Surrogate-model predictions

We ran ML-r2SCAN+rVV10 on Mg(101̄1)/BP(110) (remark: this method failed a lab check: work of separation) and found that its ideal work of separation (W_sep) is 1.99 J m-2.

We ran ML-r2SCAN+rVV10 on BAs(111)B/Na₂O(111) and found that its ideal work of separation (W_sep) is 1.59 J m-2.

When Ta(110)/Ru₅Si₃(110) is calculated with ML-r2SCAN+rVV10, the ideal work of separation (W_sep) is 5.13 J m-2.

We ran ML-r2SCAN+rVV10 on XeF₄(102̄)/KZnF₃(110) and found that its ideal work of separation (W_sep) is 0.65 J m-2.

We ran ML-r2SCAN+rVV10 on Sc₃InN(110)/CdSnAs₂(101) (remark: this method failed a lab check: work of separation) and found that its ideal work of separation (W_sep) is 2.15 J m-2.

We ran ML-r2SCAN+rVV10 on Y₂C(0001)/BaF₂(111) (remark: this method failed a lab check: work of separation) and found that its ideal work of separation (W_sep) is 0.79 J m-2.

When Fdd2 Sr3As4(110) on Fm-3m RbF(100) is calculated with ML-r2SCAN+rVV10, the ideal work of separation (W_sep) is 0.43 J m-2.

We ran ML-r2SCAN+rVV10 on Sc₂O₂S(0001)/SnS₂(0001) and found that its ideal work of separation (W_sep) is 0.49 J m-2.